# Neural-network predictions

Q: What does ML-HSE06 with spin-orbit coupling where it matters, over all directions give for Sr4GeSi3O8(OH)8 in P1?
A: The electron effective mass m* is 0.5 m0.

Task: estimate the ML-r2SCAN+U result for NiMn2(P2O7)2 in C2/c, #15.
Answer: electron effective mass m* 3 m0

Task: estimate the ML-HSE06 with spin-orbit coupling where it matters, over all directions result for CaHf2Cr2Ge4O16 in P2_1/m, #11.
Answer: electron effective mass m* 2.6 m0

Q: What does ML-r2SCAN+rVV10 give for Cs2GaPaS4 in P2/m?
A: The electron effective mass m* is 7 m0.

Q: What does ML-r2SCAN+U+rVV10 give for K3Zn2HgCl9 in P-3m1, #164?
A: The electron effective mass m* is 0.3 m0.

Q: What does ML-r2SCAN meta-GGA give for KLaMgTeO6 in I-4, #82?
A: The electron effective mass m* is 0.5 m0.

Q: What does ML-r2SCAN+U give for Sr2CoTaO6 in P-1, #2?
A: The electron effective mass m* is 1.5 m0.

Q: What does ML-r2SCAN+rVV10 give for K2(SH)I in P2_1/m, #11?
A: The electron effective mass m* is 0.4 m0.

Q: What does ML-r2SCAN+rVV10 give for Cs8Li4Nb3Se3Br21 in P-1, #2?
A: The electron effective mass m* is 5 m0.

Task: estimate the ML-r2SCAN meta-GGA result for AcTiO3Cl in C2/m, #12.
Answer: electron effective mass m* 9 m0

Q: What does ML-r2SCAN+rVV10 give for C10H11Sr3O2Zn in Cc?
A: The electron effective mass m* is 4 m0.

Task: estimate the ML-r2SCAN+rVV10 result for Na2Mg(SCl4)2·16H2O in P-1, #2.
Answer: electron effective mass m* 0.9 m0

Task: estimate the ML-r2SCAN+rVV10 result for ZnAl2GeSe6 in C2/c, #15.
Answer: electron effective mass m* 0.5 m0

Q: What does ML-r2SCAN meta-GGA give for Ca(HF2)2 in Fddd, #70?
A: The electron effective mass m* is 0.6 m0.

Q: What does ML-r2SCAN meta-GGA give for Na2HAsO4 in P2_1, #4?
A: The electron effective mass m* is 0.5 m0.

Q: What does ML-r2SCAN meta-GGA give for Ba3Cu3Y4O12 in I4/mcm, #140?
A: The electron effective mass m* is 6 m0.

Task: estimate the ML-r2SCAN meta-GGA result for Rb2H3C5N3O4 in I4mm, #107.
Answer: electron effective mass m* 4 m0

Q: What does ML-r2SCAN+rVV10 give for C13Ba8F2O in Ccc2?
A: The electron effective mass m* is 1.1 m0.

Task: estimate the ML-r2SCAN meta-GGA result for Rb2Li3TmO4 in Ibam.
Answer: electron effective mass m* 0.5 m0

Q: What does ML-r2SCAN+rVV10 give for Ba2Zr6PCl17 in I4/m?
A: The electron effective mass m* is 6 m0.

Task: estimate the ML-r2SCAN+rVV10 result for In12H18N2O3Te in P-1.
Answer: electron effective mass m* 0.5 m0

Q: What does ML-HSE06 with spin-orbit coupling where it matters, over all directions give for KRhO2 in P4mm, #99?
A: The electron effective mass m* is 1.2 m0.

Q: What does ML-r2SCAN+U give for Na4NiPoO6 in P-1, #2?
A: The electron effective mass m* is 0.6 m0.

Q: What does ML-r2SCAN+rVV10 give for CsRbYAlSe4 in Immm, #71?
A: The electron effective mass m* is 0.6 m0.

Q: What does ML-r2SCAN+rVV10 give for Ba(OH)I·4H2O in P-1?
A: The electron effective mass m* is 0.4 m0.

Q: What does ML-r2SCAN meta-GGA give for Sr2Ca3SF8 in Cm, #8?
A: The electron effective mass m* is 0.7 m0.

Task: estimate the ML-r2SCAN meta-GGA result for LaCrSnO6 in P4/n, #85.
Answer: electron effective mass m* 5 m0

Q: What does ML-r2SCAN+rVV10 give for FrSr2PuBr8 in P2/m, #10?
A: The electron effective mass m* is 31 m0.

Task: estimate the ML-r2SCAN+U result for NiGe2O5 in P-1, #2.
Answer: electron effective mass m* 0.3 m0

Q: What does ML-r2SCAN meta-GGA give for Cd(BF4)2 in C2/m, #12?
A: The electron effective mass m* is 0.8 m0.

Q: What does ML-r2SCAN meta-GGA give for AgMnO4 in Cmcm, #63?
A: The electron effective mass m* is 1.8 m0.

Task: estimate the ML-r2SCAN meta-GGA result for Sr2TeAt2 in P-3m1, #164.
Answer: electron effective mass m* 0.5 m0